Output of a DFT surrogate for known or invented materials (not simulated directly).

Formula  Method  Remark  Predicted optical band gap E_g from the Tauc plot [eV]
amorphous hafnium aluminum magnesium yttrium oxynitride (Al/(Hf+Al+Mg+Y) = 0.27, Mg/(Hf+Al+Mg+Y) = 0.25, Y/(Hf+Al+Mg+Y) = 0.05, N/(N+O) = 0.13)  ML-r²SCAN with HSE06's shift  a learned potential made the glass; this method failed a lab check  4.5